Predictions of a model fitted to DFT for materials that may not exist (not calculations)

We ran ML-r2SCAN meta-GGA on Cu2CoGeSe4 (I-4) and found that its hole effective mass mh* is 0.88 m0.

When RbSr2BiO5 (Immm) is calculated with ML-r2SCAN+rVV10, the hole effective mass mh* is 3.4 m0.

We ran ML-r2SCAN+rVV10 on B12H8O2 (P2_1/c, no. 14) and found that its hole effective mass mh* is 5.1 m0.

When NiIn2GeO6 (R3, no. 146) is calculated with ML-r2SCAN+U, the hole effective mass mh* is 6.0 m0.

When Na4SnSiS6 (Cm, no. 8) is calculated with ML-r2SCAN+rVV10, the hole effective mass mh* is 2.83 m0.

When K7Nb(SO4)6 (R-3, no. 148) is calculated with ML-r2SCAN meta-GGA, the hole effective mass mh* is 31.9 m0.

We ran ML-HSE06 with spin-orbit coupling where it matters, averaged at 300 K, over all directions on Sc2GeTe4 (Pmm2, no. 25) (carriers: holes) and found that its average hole effective mass (HSE06) is 0.315 m0.

We ran ML-r2SCAN meta-GGA on RaGdF5 (I-4) and found that its hole effective mass mh* is 12.4 m0.

We ran ML-r2SCAN meta-GGA on Ba3Sr2(PO4)3F (P63/m) and found that its hole effective mass mh* is 10.8 m0.

We ran ML-r2SCAN meta-GGA on LiAsF6·H2O (Imma, no. 74) and found that its hole effective mass mh* is 10.4 m0.

When SrAl2TiO6 (C2/c) is calculated with ML-r2SCAN meta-GGA, the hole effective mass mh* is 3.9 m0.

When CsKAu4P2 (I-4m2, no. 119) is calculated with ML-r2SCAN+rVV10, the hole effective mass mh* is 0.52 m0.

When K2CuBr4 (P4/mmm, no. 123) is calculated with ML-r2SCAN+rVV10, the hole effective mass mh* is 2.82 m0.

We ran ML-r2SCAN+rVV10 on Tl3SbF6 (P4_2/m, no. 84) and found that its hole effective mass mh* is 1.94 m0.

We ran ML-r2SCAN meta-GGA on AsO3 (P321, no. 150) and found that its hole effective mass mh* is 6.0 m0.

We ran ML-HSE06 with spin-orbit coupling where it matters, averaged at 300 K, over all directions on CsBa6GeBi3 (Pnma, no. 62) and found that its average hole effective mass (HSE06) is 1.01 m0.

When K2CeMgO4 (P2/m, no. 10) is calculated with ML-r2SCAN+rVV10, the hole effective mass mh* is 2.78 m0.

We ran ML-r2SCAN+rVV10 on C12H12CdO2N6 (P-1, no. 2) and found that its hole effective mass mh* is 8.4 m0.

When Ni5Si3O13 (P-3m1, no. 164) is calculated with ML-r2SCAN meta-GGA, the hole effective mass mh* is 6.0 m0.

When CsBaHgF6 (Imma, no. 74) is calculated with ML-r2SCAN meta-GGA, the hole effective mass mh* is 8.9 m0.

When Sr5Ta2O10 (Cmc2_1, no. 36) is calculated with ML-r2SCAN meta-GGA, the hole effective mass mh* is 11.5 m0.

We ran ML-r2SCAN meta-GGA on BaGaO3 (Cmcm) and found that its hole effective mass mh* is 4.0 m0.

We ran ML-r2SCAN meta-GGA on Cs2TlYF6 (Fm-3m, no. 225) and found that its hole effective mass mh* is 1.14 m0.

We ran ML-r2SCAN+rVV10 on C4H8CuF4O8 (C2/c, no. 15) and found that its hole effective mass mh* is 24.1 m0.